Neural-network predictions for materials that may not exist (not first-principles results)

Calculations on amorphous SiO2/HfO2 with an oxide layer of 50% Ba and 50% Sn with ML-DFT (r2SCAN) (remark: a learned potential made the glass; this method failed a lab check; the HfO2 is largely crystalline) yield a V$_{t}$ shift of -0.80 V.

With ML-DFT (r2SCAN), we obtain for an amorphous SiO$_{2}$–HfO$_{2}$ dielectric stack incorporating a layer of Nd–Pm–O with cation fractions of 75% Nd and 25% Pm (remark: a learned potential made the glass; this method failed a lab check; the HfO2 is largely crystalline) a V$_{t}$ shift of -0.57 V.

With ML-DFT (r2SCAN), we obtain for an amorphous SiO$_{2}$–HfO$_{2}$ dielectric stack incorporating a layer of Ba–Ge–O with cation fractions of 75% Ba and 25% Ge (remark: a learned potential made the glass; this method failed a lab check; the HfO2 is largely crystalline) a V$_{t}$ shift of -1.13 V.

With ML-DFT (r2SCAN), we obtain for an amorphous SiO$_{2}$–HfO$_{2}$ dielectric stack incorporating a layer of Rb–Sn–O with cation fractions of 75% Rb and 25% Sn (remark: a learned potential made the glass; this method failed a lab check; the HfO2 is largely crystalline) a V$_{t}$ shift of -1.62 V.

With ML-DFT (r2SCAN), we obtain for an amorphous SiO$_{2}$–HfO$_{2}$ dielectric stack incorporating a layer of Nb–Bi–O with cation fractions of 50% Nb and 50% Bi (remark: a learned potential made the glass; this method failed a lab check; the HfO2 is largely crystalline) a V$_{t}$ shift of -0.43 V.

Calculations on amorphous SiO2/HfO2 with an oxide layer of 50% Gd and 50% Zr, at 3.6×10¹⁴ cations/cm² with ML-DFT (r2SCAN) (remark: a learned potential made the glass; this method failed a lab check; the HfO2 is largely crystalline) yield a V$_{t}$ shift of -0.26 V.

With ML-DFT (r2SCAN), we obtain for an amorphous SiO$_{2}$–HfO$_{2}$ dielectric stack incorporating a layer of Ti–Gd–O with cation fractions of 75% Ti and 25% Gd (remark: a learned potential made the glass; this method failed a lab check; the HfO2 is largely crystalline) a V$_{t}$ shift of -0.14 V.

With ML-DFT (r2SCAN), we obtain for an amorphous SiO$_{2}$–HfO$_{2}$ dielectric stack incorporating a layer of Ta–Ca–O with cation fractions of 75% Ta and 25% Ca (remark: a learned potential made the glass; this method failed a lab check; the HfO2 is largely crystalline) a V$_{t}$ shift of -0.32 V.

Calculations on amorphous SiO2/HfO2 with an oxide layer of In, at 10.9×10¹⁴ cations/cm² with ML-DFT (r2SCAN) (remark: a learned potential made the glass; this method failed a lab check; the HfO2 is largely crystalline) yield a V$_{t}$ shift of -0.17 V.

With ML-DFT (r2SCAN), we obtain for amorphous SiO2/HfO2 with an oxide layer of V (remark: a learned potential made the glass; this method failed a lab check; the HfO2 is largely crystalline) a V$_{t}$ shift of -0.23 V.

With ML-DFT (r2SCAN), we obtain for an amorphous SiO$_{2}$–HfO$_{2}$ dielectric stack incorporating a layer of La–Zr–O with cation fractions of 50% La and 50% Zr (remark: a learned potential made the glass; this method failed a lab check; the HfO2 is largely crystalline) a V$_{t}$ shift of -0.40 V.

With ML-DFT (r2SCAN), we obtain for amorphous SiO2/HfO2 with an oxide layer of 75% Ac and 25% Sc (remark: a learned potential made the glass; this method failed a lab check; the HfO2 is largely crystalline) a V$_{t}$ shift of -0.52 V.

Calculations on an amorphous SiO$_{2}$–HfO$_{2}$ dielectric stack incorporating a layer of Be–Sm–O with cation fractions of 75% Be and 25% Sm with ML-DFT (r2SCAN) (remark: a learned potential made the glass; this method failed a lab check; the HfO2 is largely crystalline) yield a V$_{t}$ shift of -0.11 V.

With ML-DFT (r2SCAN), we obtain for an amorphous SiO$_{2}$–HfO$_{2}$ dielectric stack incorporating a layer of B–In–O with cation fractions of 75% B and 25% In (remark: a learned potential made the glass; this method failed a lab check; the HfO2 is largely crystalline) a V$_{t}$ shift of -0.13 V.

Calculations on an amorphous SiO$_{2}$–HfO$_{2}$ dielectric stack incorporating a layer of Pb–W–O with cation fractions of 50% Pb and 50% W with ML-DFT (r2SCAN) (remark: a learned potential made the glass; this method failed a lab check; the HfO2 is largely crystalline) yield a V$_{t}$ shift of -0.58 V.

With ML-DFT (r2SCAN), we obtain for amorphous SiO2/HfO2 with an oxide layer of 75% Mo and 25% Te (remark: a learned potential made the glass; this method failed a lab check; the HfO2 is largely crystalline) a V$_{t}$ shift of -0.49 V.